{"compound": "SrCaU2O8", "space_group": "C2/m, monoclinic", "method": "ML-r2SCAN", "E_form [eV per atom]": -3.44}
{"compound": "K2Ca3Si3O10", "space_group": "P-1, triclinic", "system": "(10-2) surface", "method": "ML-r2SCAN", "surface energy σ [J/m²]": 0.72}
{"compound": "Cd2ZnSe2S", "space_group": "Cmc2_1, orthorhombic", "system": "lithium substitutional on cadmium", "method": "ML-HSE06", "remark": "further charges may be stable", "acceptor ionization energy (0/-1) [eV]": 0.12}
{"compound": "Rb2MnCl3F", "space_group": "Immm, orthorhombic", "method": "ML-r2SCAN+U+rVV10", "hole effective mass [m_0]": 7.4}
{"compound": "AlSb0.375As0.625/Al0.625Ga0.375As0.8125Sb0.1875 heterostructure, strained to InP (001)", "method": "ML-HSE06 + SOC", "remark": "this method failed a lab check", "valence band offset (AlAs0.625Sb0.375 relative to Al0.625Ga0.375As0.8125Sb0.1875) [eV]": -0.06}
{"compound": "a-SiScOxNy (Si:Sc = 50:50, O:N = 94:6)", "method": "ML-r2SCAN", "remark": "a learned potential made the glass", "predicted band gap including tail states [eV]": 3.77}
{"compound": "K2NaCd3Br9", "space_group": "P4/nmm, tetragonal", "system": "(301) surface, from the bulk band edges", "method": "ML-r2SCAN", "valence band maximum below the vacuum level [eV]": 6.79}
{"compound": "Ca2NiRhSi2", "space_group": "P-4m2", "method": "ML-r2SCAN+rVV10", "E_form [eV per atom]": -0.72}
{"compound": "Ga4GeSb2Te", "space_group": "I-4, tetragonal", "system": "(110) surface", "method": "ML-r2SCAN+rVV10", "surface energy σ [J/m²]": 0.73}
{"compound": "orthorhombic YCrO3(100) on a tetragonal PdS(101) substrate", "method": "ML-r2SCAN+rVV10", "remark": "this method failed a lab check", "work of separation W_sep [J/m²]": 1.29}
{"compound": "a-La0.56Al0.44O1.5", "method": "an ML model of a learned potential", "density ρ [g/cm^3]": 4.97}
{"compound": "Ge0.5Si0.5/Al0.875In0.125P heterostructure, strained to In0.125Al0.875P (001)", "method": "ML-HSE06 + SOC", "remark": "this method failed a lab check", "conduction band offset (In0.125Al0.875P relative to Si0.5Ge0.5) [eV]": -0.19}